NbN (space group I41md); ML-r²SCAN (remark: without LO-TO splitting); highest-frequency Γ mode without LO–TO splitting 603 cm⁻¹
Li2ReH9 (space group P-62m); ML-r²SCAN (remark: without LO-TO splitting); highest-frequency Γ mode without LO–TO splitting 2223 cm⁻¹
Mg3BeO4 (space group Pmn21); ML-r²SCAN (remark: without LO-TO splitting); highest-frequency Γ mode without LO–TO splitting 741 cm⁻¹
Rb3U4O12 (space group R-3m); ML-r2SCAN+U (remark: without LO-TO splitting); highest-frequency Γ mode without LO–TO splitting 757 cm⁻¹
CaAs2Se4 (space group C2); ML-r²SCAN (remark: without LO-TO splitting); highest-frequency Γ mode without LO–TO splitting 268 cm⁻¹
Ga3FeCu2O7 (space group P21/c); ML-r²SCAN (remark: without LO-TO splitting); highest-frequency Γ mode without LO–TO splitting 720 cm⁻¹
Ba2Cd3CO6F2 (space group P21/c); ML-r²SCAN (remark: without LO-TO splitting); highest-frequency Γ mode without LO–TO splitting 1494 cm⁻¹
SrNiO2 (space group P4/mmm); ML-r2SCAN+U (remark: without LO-TO splitting); highest-frequency Γ mode without LO–TO splitting 502 cm⁻¹
C6H9ClN2O6S (space group P21); ML-r²SCAN (remark: without LO-TO splitting); highest-frequency Γ mode without LO–TO splitting 3542 cm⁻¹
Na6CaMg2Si3S12 (space group C2/c); ML-r2SCAN+rVV10 (remark: without LO-TO splitting); highest-frequency Γ mode without LO–TO splitting 578 cm⁻¹
Cs2LiHoF6 (space group P21/c); ML-r²SCAN (remark: without LO-TO splitting); highest-frequency Γ mode without LO–TO splitting 510 cm⁻¹
Mn3(SbO4)2 (space group P21/c); ML-r2SCAN+U (remark: without LO-TO splitting); highest-frequency Γ mode without LO–TO splitting 766 cm⁻¹
Sc2SnS5 (space group C2/m); ML-r²SCAN (remark: without LO-TO splitting); highest-frequency Γ mode without LO–TO splitting 366 cm⁻¹
NaNH2 (space group Fddd); ML-r²SCAN (remark: without LO-TO splitting); highest-frequency Γ mode without LO–TO splitting 3460 cm⁻¹
CsLiUP2S8 (space group R-3c); ML-HSEsol (remark: without LO-TO splitting); highest-frequency Γ mode without LO–TO splitting 611 cm⁻¹
KMgC5N5 (space group R3); ML-r2SCANh (remark: without LO-TO splitting); highest-frequency Γ mode without LO–TO splitting 2367 cm⁻¹